Ag3TaTe2Se2 (space group Cmm2), temp. 300 K | ML-r²SCAN+rVV10 | κL (isotopically pure) 1.7 W/m·K